Machine-learning estimates, not calculations

With ML-r2SCAN+rVV10, we obtain for cubic DyH₂(111) deposited on rhombohedral Ba₃As₂O₈(0001) (remark: this method failed a lab check: work of separation) a work of separation of 0.4 J/m². Calculations on Cmcm ZrGe2(010) on Pnma TiSi(110) with ML-r2SCAN+rVV10 yield a work of separation of 2.4 J/m². With ML-r2SCAN+rVV10, we obtain for tetragonal MnAl(001) deposited on cubic NaCl(100) (remark: this method failed a lab check: work of separation) a work of separation of 0.5 J/m². With ML-r2SCAN+rVV10, we obtain for hexagonal Ru(0001) deposited on rhombohedral PdCoO₂(011̄5) a work of separation of 3.2 J/m². With ML-r2SCAN+rVV10, we obtain for hexagonal Tb(0001) deposited on hexagonal TaB₂(101̄2) a work of separation of 4.3 J/m². Calculations on monoclinic Nb₆C₅(111̄) deposited on hexagonal Tl(0001) with ML-r2SCAN+rVV10 yield a work of separation of 1.9 J/m². With ML-r2SCAN+rVV10, we obtain for orthorhombic MoP₂(010) deposited on orthorhombic SrSi₆N₈(110) (remark: this method failed a lab check: work of separation) a work of separation of 1.7 J/m². With ML-r2SCAN+rVV10, we obtain for the Sn-terminated orthorhombic perovskite-structured SrSnO₃(010)–Zn(0001) interface (remark: this method failed a lab check: a work of adhesion's change between two substrates) a work of separation of 1.2 J/m². Calculations on the scheelite-structured HfGeO₄(001)–Rh(111) interface with ML-r2SCAN+rVV10 (remark: this method failed a lab check: a work of adhesion's change between two substrates) yield a work of separation of 1.3 J/m². With ML-r2SCAN+rVV10, we obtain for Pnma NiSi(111) on P-62m Pd2Si(11-21) a work of separation of 3.2 J/m². With ML-r2SCAN+rVV10, we obtain for I4/m Nb4N5(001) on Fm-3m RbBr(100) (remark: this method failed a lab check: work of separation) a work of separation of 0.5 J/m². Calculations on hexagonal Zr(101̄0) deposited on orthorhombic BiGaO₃(100) with ML-r2SCAN+rVV10 (remark: this method failed a lab check: work of separation) yield a work of separation of 4.6 J/m². With ML-r2SCAN+rVV10, we obtain for trigonal SnS₂(0001) deposited on cubic ErAuSn(110) a work of separation of 1.4 J/m². Calculations on cubic BeS(100) deposited on cubic ZnAl₂S₄(100) with ML-r2SCAN+rVV10 yield a work of separation of 2.2 J/m². Calculations on orthorhombic AuSn₄(010) deposited on rhombohedral SrCN₂(011̄2) with ML-r2SCAN+rVV10 (remark: this method failed a lab check: work of separation) yield a work of separation of 0.5 J/m². With ML-r2SCAN+rVV10, we obtain for tetragonal Dy₂O₂Te(101) deposited on tetragonal Bi₂O₂Te(101) a work of separation of 1.4 J/m².